triclinic Li₂TaO₃ (space group P-1), lithium-site vacancy / ML-HSE06 (remark: further charges may be stable) / E(-/0) - E_VBM: 0.3 eV